## a-SiO2/a-HfO2 heterostructure with a ternary oxide interlayer of 75 cation% Y and 25 cation% Al
ML-DFT-r2SCAN results
remark: a learned potential made the glass; this method failed a lab check; the HfO2 is largely crystalline
threshold shift: -0.288 V

## Li7Tc4B7 (P3m1), Va_B[0] defect, B-rich
ML-DFT-r2SCAN results
formation energy: 1.97 eV

## amorphous HfO2/crystalline Ta3WN4 interface
ML-DFT-r2SCAN results
remark: a learned potential made the glass; this method failed a lab check
effective work function: 4.70 eV

## Ta3Mg (Pm-3n), (111)-oriented surface
ML-r2SCAN+rVV10 results
work function: 3.85 eV

## La2ScTaO7 (Imma), Va_O defect
ML-DD-RSH-CAM results
remark: further charges may be stable
transition level above valence band (+1/0): 5.10 eV

## ordered Pd3As0.0625P0.9375 (Cm)
ML-DFT-r2SCAN results
shear modulus: 32.7 GPa

## RbKMnS2 (Imm2)
ML-r2SCAN+rVV10 results
predicted band gap: 2.37 eV

## SrCaV(PO4)2 (P-1)
ML-HSE06, on the structure from r2SCAN+U results
electronic permittivity: 2.84

## Sr3Yb(VO4)3 (R3c)
ML-DFT-HSE06 results
predicted band gap: 4.39 eV

## NaBiGeTe3 (P3m1), (10-10)-oriented surface, from the bulk band edges
ML-r2SCAN+rVV10 results
ionization energy: 4.91 eV

## BiOBr (001)/ZrSe2 (0001)
ML-r2SCAN+rVV10 with HSE06 band edges results
valence offset (film less substrate): -1.94 eV

## Ac6Si6SnGeS23 (R3m), migration of the Sn vacancy, ion charge: 2, path: the easiest
ML-r2SCAN+rVV10 on a learned potential's paths results
migration barrier: 1.64 eV

## Zr4FeZn3 (P4/mmm), migration of the Zn vacancy, path: the easiest
ML-r2SCAN on a learned potential's paths results
migration barrier: 0.94 eV

## monolayer BiOI on graphite
ML-r2SCAN+rVV10 with HSE06 band edges results
remark: this method failed a lab check
electron barrier: -0.15 eV

## Pna21 ZnCl2(100) on P63mc CdSe(11-20)
ML-r2SCAN+rVV10 with HSE06 band edges results
valence offset (film less substrate): -1.90 eV

## SO2Cl2 (Fdd2), (331) surface
ML-r2SCAN+rVV10 results
surface energy: 0.12 J/m²